| Compound | Symmetry | Method | Energy distance to the next-lowest conduction band with the same spin orientation [eV] |
|---|---|---|---|
| CaCo₃O(VO₄)₃ | #146 | ML-r2SCAN+U | 0.03 |
| KBaCrO₄ | #62 | ML-r2SCAN+U | 0.00 |
| LaCaCoO₅ | #14 | ML-r2SCAN+U | 0.00 |
| MgCo₃(P₂O₇)₂ | #14 | ML-r2SCAN+U | 0.00 |
| Cd2CoFeO5 | P1 | ML-r2SCAN+U | 0.09 |
| GdZn₃As₃ | #194 | ML-DFT-r2SCAN | 0.01 |
| SrFe(SO₄)₂ | #2 | ML-r2SCAN+U | 0.11 |
| ZnCr₃InHgSe₄O₄ | #1 | ML-DFT-r2SCAN | 0.34 |
| MnSiN₂ | #33 | ML-DFT-r2SCAN | 0.03 |
| Cu₂P₂O₇ | #12 | ML-DFT-r2SCAN | 0.10 |
| C₁₆H₁₀Cu₃N₇S₃ | #1 | ML-r2SCAN+rVV10 | 0.06 |
| CH7ClCuF2O6 | Pnma | ML-r2SCAN+rVV10 | 0.00 |
| SnCrZrSe₄ | #8 | ML-DFT-r2SCAN | 0.16 |
| NaCo(SO4)2 | P-3 | ML-r2SCAN+U | 0.10 |
| CuCoNb₂O₇ | #1 | ML-r2SCAN+U | 0.86 |
| RbRuF₆ | #166 | ML-DFT-r2SCAN | 0.01 |
| C4H6CoO6 | P212121 | ML-r2SCAN+U+rVV10 | 0.00 |
| Ba₂YCr₂F₁₁ | #145 | ML-r2SCAN+U | 0.01 |
| MnCu₂SnO₆ | #146 | ML-r2SCAN+U | 0.22 |
| CoY₂HfO₆ | #146 | ML-r2SCAN+U | 0.33 |
| Al₂VWS₆ | #1 | ML-r2SCAN+U | 0.45 |
| MnS2 | Pa-3 | ML-DFT-r2SCAN | 0.02 |
| RbNaCo₂I₈ | #147 | ML-r2SCAN+U+rVV10 | 0.01 |
| Rb₂FeMnBr₆ | #2 | ML-r2SCAN+U+rVV10 | 0.11 |